These calculated values have been blurred a little, so none is exact.

Result for tin selenide monolayer/tantalum(100) (remark: the sheet didn't stay whole; this method failed a lab check: a barrier's change between two contacts, against spectra), approximate r2SCAN+rVV10 with HSE06 band edges level, Schottky barrier to the valence band: 1.1 eV.
The approximate r2SCAN with HSE06 band edges functional places the Schottky barrier to the valence band for antimony deposited on germanium(100) at -0.18 eV.
At the approximate r2SCAN with HSE06 band edges level, the Schottky barrier to the valence band for niobium-germanium deposited on 3C-SiC(110) (remark: this method failed its lab check) is 2.13 eV.
For the Schottky barrier to the valence band for CrVO4-type indium vanadate (010) contacted by hexagonal zirconium(0001) (remark: this method failed a lab check: a barrier's change between two metals on one substrate), the approximate r2SCAN+rVV10 with HSE06 band edges value is about 3.52 eV.
The Schottky barrier to the valence band for Mo2N on O-terminated diamond(001) (remark: this method failed its lab check), according to approximate r2SCAN with HSE06 band edges, is 1.3 eV.
What does approximate r2SCAN with HSE06 band edges give for the Schottky barrier to the valence band of a film of crystalline zirconium nitride on amorphous zirconia (remark: a learned potential made the glass; doubtful)? 4.15 eV.
The entry for a film of largely disordered Be3Ni on amorphous zirconia, with 4.5 O/nm² at the interface (remark: a learned potential made the glass; doubtful) records the approximate r2SCAN with HSE06 band edges Schottky barrier to the valence band as about 3.7 eV.
For cubic hafnium oxide (111) contacted by tetragonal PdHg(101) (remark: this method failed a lab check: a barrier's change between two metals on one substrate), we find the approximate r2SCAN+rVV10 with HSE06 band edges Schottky barrier to the valence band to be 3.8 eV.
Density functional theory with approximate r2SCAN with HSE06 band edges puts the Schottky barrier to the valence band for Ti3Cu4 on 3C-SiC(110) (remark: this method failed its lab check) at about 1.6 eV.
System: MgRh deposited on SiGe(100) (remark: this method failed its lab check); functional: approximate r2SCAN with HSE06 band edges; Schottky barrier to the valence band: 0.05 eV.
Approximate r2SCAN with HSE06 band edges puts the Schottky barrier to the valence band for Tb on ZnSe(110) (remark: this method failed a lab check: a barrier's change between two contacts on one III–V crystal; this method failed a lab check: a barrier's change between two nitrides or other such compounds on Si or Ge; 4f levels left out) at about 2.30 eV.
Density functional theory with approximate r2SCAN with hybrid band edges puts the hole tunneling barrier for an amorphous Sc0.6Ti0.4O1.7 gate dielectric on 4H-SiC (remark: a learned potential made the glass) at about 2.9 eV.
